crystal	space group	functional	interband imaginary permittivity ε″ at 1.25 eV
Mg3AuZn2	Cmmm	ML-DFT (r2SCAN)	39.8
Sc5Zn4Al	P4/mmm	ML-DFT (r2SCAN)	18.8
LaInSb2	P4/mmm	ML-r2SCAN+rVV10	25.2
Hf3Zr9O4	R32	ML-r2SCAN+rVV10	27.7
Ti3V3CoSi22Ru27	R-3m	ML-DFT (r2SCAN)	22.2
TiMnPt2	P4/mmm	ML-DFT (r2SCAN)	24.7
LaPdAuIn	F-43m	ML-DFT (r2SCAN)	24.5
Ir3Pt	Pm-3n	ML-DFT (r2SCAN)	50.7
Sr3Hf6Cu2Pd2	P21/m	ML-DFT (r2SCAN)	25.5
GdZr2Ta4Ga12Cu2	Amm2	ML-DFT (r2SCAN)	31.6
NbY5	Cmmm	ML-DFT (r2SCAN)	28.7
As5Sr	Cmmm	ML-DFT (r2SCAN)	16.0
Mg3Ta3Ti9VMo2W6	P4/mmm	ML-DFT (r2SCAN)	36.3
Mg6Al2Si	P-3m1	ML-DFT (r2SCAN)	46.3
HfTiWAl	P4mm	ML-DFT (r2SCAN)	23.8
Pr2Rh2Mn	Pbca	ML-DFT (r2SCAN)	32.1
RhPt7B3	Cm	ML-DFT (r2SCAN)	32.6
Ag2TeSe3	C2/c	ML-DFT (r2SCAN)	26.3
Pt6Cu5Au	Immm	ML-DFT (r2SCAN)	27.6
C2MoNi	P-1	ML-DFT (r2SCAN)	27.3
Sr2ZnSi	P21/m	ML-DFT (r2SCAN)	19.3
Ca2Pd6GeB	R-3m	ML-DFT (r2SCAN)	18.5
SrYPd2Ga2	P-3m1	ML-DFT (r2SCAN)	17.0
Gd2Sc10As8P3	P-43m	ML-DFT (r2SCAN)	7.3
ScSbO	P4/nmm	ML-DFT (r2SCAN)	5.07
TiCr2B2	I4/mmm	ML-DFT (r2SCAN)	35.4
ZnGa2As2	R3m	ML-r2SCAN+rVV10	2.89
Li6Pt2Au	P-3m1	ML-DFT (r2SCAN)	24.8
Hf2NbGe	Cmcm	ML-DFT (r2SCAN)	29.0
NaPdTe	P63/mmc	ML-r2SCAN+rVV10	2.37
Ga2Ti5Li3	R-3m	ML-DFT (r2SCAN)	29.1
Ca4Ir7P6	Im-3m	ML-DFT (r2SCAN)	16.8